Estimates, from a fitted model

ML-estimated linear thermal expansion coefficient [×10⁻⁶ K⁻¹]:
Co2SnSe4: 13
PrCO3F (No. 190): 15
MgIn4SnO9: 8
CrBiWS6: 10
FeRhO3: 8
Mg0.85Eu0.15Ag0.95Sb: 19
Ti3Co (No. 223): 10
K7Zr2F15: 28
CaCu3Ti3.9Fe0.1O12: 9
Al2Si2Co2S9: 11
Zr2SeN: 9
Re3Bi2WO12: 7.4
Fe0.799Ni0.141O: 12
BiCO3F: 18
Y2.97Ca0.03GaO6: 10
SiS4Zn2: 9